1. amorphous Si64Y24Ta12 oxide: ML-r2SCAN with HSE06's shift (remark: a learned potential made the glass; this method failed a lab check) estimated optical band gap (Tauc) 5.60 eV
2. InAlAs (43.75% In)/AlAsP (93.75% P) heterostructure on a (001) GaAs substrate: ML-HSE06 + spin-orbit coupling (remark: this method failed a lab check) conduction-band offset (AlAs0.0625P0.9375 minus In0.4375Al0.5625As) -0.49 eV
3. (01-12)-oriented Zn3Ca2Ge surface [R-3m, No. 166]: ML-r2SCAN+rVV10 specific surface energy 0.97 J m⁻²
4. Si3Ag2In4 [C2/m, No. 12]: ML-r2SCAN meta-GGA Drude plasma frequency 5.29 eV